{"formula": "Ir3Ru on amorphous ZrO2", "xc": "ML-r²SCAN", "remark": "a learned potential made the glass", "W_sep (unrelaxed) [J/m²]": 2.03}
{"formula": "Bi4Si3O12(110) [I-43d] with a Lu2Sn2O7(110) [Fd-3m] overlayer", "xc": "ML-r2SCAN+rVV10 with HSE06 band edges", "hole barrier from Lu2Sn2O7 into Bi4Si3O12 [eV]": -0.36}
{"formula": "CrNpOS2", "sg": "C2/m", "case": "oxygen vacancy diffusion, path: the easiest", "xc": "ML-r2SCAN on a learned potential's paths", "diffusion barrier [eV]": 1.44}
{"formula": "ScAu/Cd2SeTe(001) stack", "xc": "ML-r2SCAN with HSE06 band edges", "remark": "this method failed a lab check", "n-type SBH [eV]": -0.17}